# Approximate values from a learned model for possibly hypothetical materials

## amorphous IGZO (In:Ga:Zn = 60:22:18)
ML-r2SCAN+rVV10 results
remark: a learned potential made the glass
formation energy per atom (E_form): -1.79 eV atom⁻¹

## amorphous Al21.1Ta18.7O24.1N36.1
ML-r2SCAN+rVV10 results
remark: a learned potential made the glass
formation energy per atom (E_form): -2.00 eV atom⁻¹

## amorphous Al/Sr-doped ZrO2 (13 cation % Al and 11 cation % Sr)
ML-r2SCAN+rVV10 results
remark: a learned potential made the glass
formation energy per atom (E_form): -3.59 eV atom⁻¹

## amorphous In-Ga-Zr-O (cation ratio In:Ga:Zr = 59:25:16)
ML-r2SCAN+rVV10 results
remark: a learned potential made the glass
formation energy per atom (E_form): -2.16 eV atom⁻¹

## amorphous Al81Co12In7 oxide
ML-r2SCAN+rVV10 results
remark: a learned potential made the glass
formation energy per atom (E_form): -2.99 eV atom⁻¹

## amorphous B-Sn-Zr-O (cation ratio B:Sn:Zr = 46:28:26)
ML-r2SCAN+rVV10 results
remark: a learned potential made the glass
formation energy per atom (E_form): -2.58 eV atom⁻¹

## amorphous I29B26S45 at 1.892 g/cm³
ML-r2SCAN+rVV10 results
remark: a learned potential made the glass
formation energy per atom (E_form): -0.19 eV atom⁻¹

## amorphous Ca-Nb-Ta-O (cation ratio Ca:Nb:Ta = 38:36:26)
ML-r2SCAN+rVV10 results
remark: a learned potential made the glass
formation energy per atom (E_form): -3.11 eV atom⁻¹

## amorphous Zr-Lu-O (cation ratio Zr:Lu = 71:29)
ML-r2SCAN+rVV10 results
remark: a learned potential made the glass
formation energy per atom (E_form): -3.72 eV atom⁻¹

## amorphous Ti65Hf24Ta11 oxide
ML-r2SCAN+rVV10 results
remark: a learned potential made the glass
formation energy per atom (E_form): -3.37 eV atom⁻¹

## amorphous chromium-zirconium-phosphorus (65 at.% Cr, 15 at.% Zr and 20 at.% P)
ML-DFT (r2SCAN) results
remark: a learned potential made the glass
formation energy per atom (E_form): -0.08 eV atom⁻¹

## amorphous Sr29.9Zr16.8O33.1N20.3
ML-r2SCAN+rVV10 results
remark: a learned potential made the glass
formation energy per atom (E_form): -2.50 eV atom⁻¹

## amorphous nickel-hydrogen (37 at.% Ni and 63 at.% H, 1.629 g/cc)
ML-r2SCAN+rVV10 results
remark: a learned potential made the glass
formation energy per atom (E_form): 0.06 eV atom⁻¹

## amorphous Sn-Si-Mg-O (cation ratio Sn:Si:Mg = 65:24:11)
ML-r2SCAN+rVV10 results
remark: a learned potential made the glass
formation energy per atom (E_form): -2.11 eV atom⁻¹

## amorphous Si22.8Al12B4.2Ba2.5O30.4N28.1
ML-r2SCAN+rVV10 results
remark: a learned potential made the glass
formation energy per atom (E_form): -2.06 eV atom⁻¹

## amorphous Si66Na20Cu14 oxide
ML-r2SCAN+rVV10 results
remark: a learned potential made the glass
formation energy per atom (E_form): -2.71 eV atom⁻¹